Machine-learning estimates, not calculations

| formula | symmetry | system | method | remark | result |
|---|---|---|---|---|---|
| wurtzite AlN | P63mc | Re on Al's site next to interstitial N | ML-HSE | - | binding energy (positive if they attract) (Re_Al(+1) + N_i(0) → Re_Al–N_i(+1)) 2.3 eV |
| fluorite calcium fluoride | - | substitutional C on the F site neighboring substitutional Se on the F site (C$_{\mathrm{F}}$–Se$_{\mathrm{F}}$) | ML-HSE | - | binding energy (positive if they attract) (C_F(+3) + Se_F(+1) → C_F–Se_F(+4)) 4.8 eV |
| C-type scandium(III) oxide | - | substitutional F on the O site neighboring substitutional N on the O site (F$_{\mathrm{O}}$–N$_{\mathrm{O}}$) | ML-predicted HSE | shallow levels aren't counted | transition level above valence band (0/-1) 5.54 eV |
| sinoite (disilicon dinitride oxide) | - | substitutional I on the N site neighboring substitutional Nb on the Si site (I$_{\mathrm{N}}$–Nb$_{\mathrm{Si}}$) | surrogate HSE | shallow levels aren't counted | transition level above valence band (+3/+2) 1.67 eV |
| zinc-blende gallium(III) arsenide | - | Li interstitial defect neighboring a vanadium interstitial defect | ML-estimated HSE | shallow levels aren't counted | transition level below conduction band (+3/+2) 1.27 eV |
| α-aluminium oxide | R$\bar{3}$c | substitutional Sn on the Al site neighboring substitutional Sr on the Al site (Sn$_{\mathrm{Al}}$–Sr$_{\mathrm{Al}}$) | surrogate HSE | - | binding energy (positive if they attract) (between neutral defects) 5.43 eV |
| hexagonal gallium(III) nitride | - | substitutional Ge on the Ga site neighboring substitutional Y on the Ga site (Ge$_{\mathrm{Ga}}$–Y$_{\mathrm{Ga}}$) | ML-predicted HSE | - | binding energy (positive if they attract) (Ge_Ga(+1) + Y_Ga(0) → Ge_Ga–Y_Ga(+1)) 0.06 eV |
| ferroelectric orthorhombic hafnium dioxide | - | substitutional As on the Hf site neighboring substitutional N on the O site (As$_{\mathrm{Hf}}$–N$_{\mathrm{O}}$) | ML-estimated HSE | - | binding energy (positive if they attract) (As_Hf(-3) + N_O(-1) → As_Hf–N_O(-4)) -0.31 eV |
| beta-Si3N4 | P63/m | Ba on Si's site next to Sb on Si's site | ML-HSE | shallow levels aren't counted | transition level below conduction band (-1/-3) 1.39 eV |
| diamond-cubic germanium | Fd$\bar{3}$m | substitutional P neighboring a Cl interstitial defect (P$_{\mathrm{Ge}}$–Cl$_{\mathrm{i}}$) | surrogate HSE | - | binding energy (positive if they attract) (between neutral defects) 0.68 eV |
| c-silicon | - | substitutional Se neighboring a H interstitial defect (Se$_{\mathrm{Si}}$–H$_{\mathrm{i}}$) | ML-estimated HSE | - | binding energy (positive if they attract) (Fermi level at the valence band's top) 0.33 eV |
| 4H-silicon carbide | - | substitutional Cl on the Si site neighboring substitutional Y on the C site (Cl$_{\mathrm{Si}}$–Y$_{\mathrm{C}}$) | ML-predicted HSE | - | binding energy (positive if they attract) (Cl_Si(+1) + Y_C(-1) → Cl_Si–Y_C(0)) 2.69 eV |
| C (carbon) | Fd$\bar{3}$m | vacancy-mediated Li diffusion on the C sublattice, diamond-cubic, 1- charge state | ML-estimated r²SCAN | - | migration barrier 7.17 eV |
| ordered In$_{0.5}$Ga$_{0.5}$As | P$\bar{4}$m2 | Pt interstitial migration, ordered zinc-blende, 1+ charge state | surrogate HSE | - | migration barrier 0.46 eV |
| rock-salt magnesia | - | Mg vacancy neighboring a Mg vacancy (V$_{\mathrm{Mg}}$–V$_{\mathrm{Mg}}$) | ML-estimated HSE | - | binding energy (positive if they attract) (between neutral defects) 1.71 eV |
| antiferrodistortive strontium titanium oxide | - | substitutional Mo on the Sr site neighboring substitutional W on the Ti site (Mo$_{\mathrm{Sr}}$–W$_{\mathrm{Ti}}$) | estimated HSE | - | binding energy (positive if they attract) (Mo_Sr(0) + W_Ti(+1) → Mo_Sr–W_Ti(+1)) 0.27 eV |
| 2H-WS2 | P63/mmc | Fe on W's site next to K on W's site | ML-HSE | - | binding energy (positive if they attract) (Fe_W(0) + K_W(0) → Fe_W–K_W(0)) 0.72 eV |
| hexagonal La2O3 | P-3m1 | F on O's site next to Mg on La's site | surrogate HSE | - | binding energy (positive if they attract) (F_O(-1) + Mg_La(-1) → F_O–Mg_La(-2)) 0.26 eV |
| CdTe (cadmium telluride) | F$\bar{4}$3m | Co interstitial migration, zinc-blende, 3+ charge state | surrogate r²SCAN | - | migration barrier 0.82 eV |
| HfZrO4 | Pc | Re on Zr's site next to interstitial H, an ordered alloy | surrogate HSE | shallow levels aren't counted | transition level above valence band (-1/-2) 4.63 eV |
| zinc-blende GaP | F-43m | Se on P's site next to interstitial Na | surrogate HSE | - | binding energy (positive if they attract) (between neutral defects) -0.12 eV |
| cuprite dicopper oxide | - | substitutional Sn on the Cu site neighboring substitutional Sr on the Cu site (Sn$_{\mathrm{Cu}}$–Sr$_{\mathrm{Cu}}$) | ML-HSE | shallow levels aren't counted | transition level above valence band (+1/0) 1.29 eV |
| InGaZnO$_{4}$ (IGZO) | P2/m | substitutional Re on the In site neighboring substitutional Ti on the In site (Re$_{\mathrm{In}}$–Ti$_{\mathrm{In}}$), alloy with ordered site occupancy | estimated HSE | shallow levels aren't counted | transition level above valence band (+2/+1) 2.59 eV |
| Y$_{2}$O$_{3}$ (yttrium(III) oxide) | Ia$\bar{3}$ | I interstitial migration, bixbyite, 1- charge state | estimated HSE | - | migration barrier 1.44 eV |
| ceria (cerium(IV) oxide) | - | substitutional Lu on the Ce site neighboring a Fe interstitial defect (Lu$_{\mathrm{Ce}}$–Fe$_{\mathrm{i}}$) | ML-predicted HSE | - | binding energy (positive if they attract) (Lu_Ce(-1) + Fe_i(+1) → Lu_Ce–Fe_i(0)) 0.59 eV |
| ZnTe (zinc telluride) | F$\bar{4}$3m | Ge interstitial migration, zinc-blende, neutral charge state | ML-estimated r²SCAN | - | migration barrier 0.56 eV |
| monoclinic zirconium oxide | P2$_{1}$/c | substitutional Ba on the Zr site neighboring substitutional Sr on the Zr site (Ba$_{\mathrm{Zr}}$–Sr$_{\mathrm{Zr}}$) | ML-HSE | shallow levels aren't counted | transition level above valence band (-2/-4) 2.21 eV |
| hafnon (hafnium orthosilicate) | - | substitutional Sn on the Si site neighboring a Si vacancy (Sn$_{\mathrm{Si}}$–V$_{\mathrm{Si}}$) | ML-HSE | - | binding energy (positive if they attract) (between neutral defects) 0.54 eV |
| LaAlO3 | R-3c | Ge migration by the interstitial mechanism, rhombohedral, charge +4 | estimated HSE | - | migration barrier 1.85 eV |
| GeO$_{2}$ (germanium oxide) | P4$_{2}$/mnm | H interstitial migration, rutile, 1- charge state | surrogate HSE | - | migration barrier 0.66 eV |
| 2H-tungsten diselenide | - | substitutional As on the W site neighboring a Cu interstitial defect (As$_{\mathrm{W}}$–Cu$_{\mathrm{i}}$) | estimated HSE | - | binding energy (positive if they attract) (As_W(-1) + Cu_i(+1) → As_W–Cu_i(0)) 0.65 eV |
| YF$_{3}$ (yttrium trifluoride) | Pnma | S interstitial migration, orthorhombic, neutral charge state | ML-predicted r²SCAN | - | migration barrier 0.63 eV |